# Machine-learning estimates for materials that may not exist (not calculations)

[ML-r2SCAN+rVV10 with HSE06 band edges] TiC(100)/1L-GaSe contact (remark: this method failed a lab check): n-type Schottky barrier = 1.04 eV